Estimates for ideal, clean interfaces

We ran ML-predicted r2SCAN+rVV10 on P63/mmc Hf(0001) on Fd-3m ZrW2(110) and found that its ideal work of separation is 4.8 J m-2.

We ran ML-predicted r2SCAN+rVV10 on Fd-3m SrPd2(100) on P6/mmm LaCu2(10-11) and found that its ideal work of separation is 2.3 J m-2.